Surrogate-model predictions

## bcc Li(110) on a rhombohedral MoB2(01-12) substrate
ML-r2SCAN+rVV10 results
work of separation: 2.9 J/m²

## Al(111) coating on orthorhombic perovskite-type YAlO3(010)
ML-r2SCAN+rVV10 results
remark: this method failed a lab check: a work of adhesion's change between two substrates
work of separation: 2 J/m²

## cubic ScSe(100) on a perovskite GdGaO3(001) substrate
ML-r2SCAN+rVV10 results
remark: this method failed a lab check: work of separation
work of separation: 1.6 J/m²

## P63/mmc Ti2AlC(0001) on Pnma Ir2Si(100)
ML-r2SCAN+rVV10 results
work of separation: 5.5 J/m²